Machine-learning estimates, not calculations

surrogate HSE06 predicts that the Al_Si-Pd_Ge pair in zinc-blende SiGe (an ordered alloy) (remark: shallow levels aren't counted) has a -1/-2 charge-state transition energy above the VBM of 1 eV.
estimated HSE06 gives the first-neighbour pair formed by Hf at an interstitial site and the N-on-O substitution in monoclinic HfO2 [P21/c] (remark: shallow levels aren't counted) a E(0/-1) − E_VBM of 5.04 eV.
estimated HSE06 gives a complex of As substituting for Ge and Be replacing a Ge atom in α-quartz GeO2 (remark: shallow levels aren't counted) a ε(+1/0) referenced to the valence band edge of 1.71 eV.
ML-predicted HSE06 gives the first-neighbour pair formed by the Mo vacancy and In at a site normally held by Mo in bulk 2H-MoS2 (remark: shallow levels aren't counted) an energy of the -1/-2 transition above the valence band top of 0.45 eV.
ML-predicted HSE06 gives the Be_Al-Li_Al pair in α-Al2O3 (remark: shallow levels aren't counted) a +1/0 thermodynamic level (from VBM) of 0.87 eV.
ML-estimated HSE06 gives As on O's site next to Mn on Hf's site in HfZrO4 [Pc] (an ordered alloy) (remark: shallow levels aren't counted) a (-3/-4) level measured from the valence band maximum of 4.96 eV.
surrogate HSE06 predicts that the Ta-on-Al substitution paired with Cl on the N sublattice at nearest-neighbour distance in wurtzite AlN (remark: shallow levels aren't counted) has a ε(+1/0) − E_V of 4.23 eV.
ML-estimated HSE06 gives Zr at a site normally held by Ga and Hf occupying one Ga site on neighbouring sites in zinc-blende GaP (remark: shallow levels aren't counted) a ε(+2/+1) above the valence band maximum of 1.43 eV.
ML-predicted HSE06 gives Ga on the O site paired with Mg replacing a Si atom in ZrSiO4 [I41/amd] (remark: shallow levels aren't counted) a transition level above valence band (-2/-3) of 4.97 eV.
ML-predicted HSE06 gives the Si_In-N_i complex in bixbyite In2O3 [Ia-3] (remark: shallow levels aren't counted) a ε(+3/+2) − E_V of 1.05 eV.